Estimates, from a fitted model

Columns: ML-estimated band-gap energy [eV]; ML-estimated bulk modulus [gigapascals]; ML-estimated formation enthalpy [eV per atom]
CoPb2Br2O2: 2.60 31 -1.13
CsIn0.126Tl0.714Cl3: 2.54 15 -1.59
In0.25Fe0.75Br3: 2.00 14 -0.79
K0.2HfTl1.8ZnS4: 2.11 35 -1.11
HGeNO: 4.67 51 -0.94
Lu0.6Sm0.4VO4: 3.61 130 -3.15
Ag5C6S5.85O0.15: 2.59 27 0.19
Ga0.82Tl0.8Ge0.18Se2: 1.97 26 -0.60
Cu1.9Ni0.1O: 2.39 120 -0.62
Eu2BaS4 [Pnma]: 1.76 62 -2.27
TbSc(SbO4)2: 3.99 170 -2.66
LuAs0.9V0.1O4: 4.65 150 -2.69
Cu2GeSe1.65S1.35: 1.27 71 -0.33
BaS0.96O0.04F: 2.69 46 -2.98
Sn5Se2I6: 1.71 20 -0.46
SiTe5: 0.49 21 -0.07
Ag5GaSe4: 1.02 49 -0.27
CsK7Se11: 1.50 18 -0.98
Cu8Si0.9Ge0.1Se6: 1.31 74 -0.26
YbCr0.3In0.7TeO6: 3.11 150 -2.22
Li2Hg0.6Cd0.4Sn3S8 [Fd-3m]: 1.89 60 -0.74
Tb(GaSe2)3: 2.12 46 -1.13
SbSe2: 1.16 30 -0.21
ZnS0.99Te0.01: 3.58 77 -1.05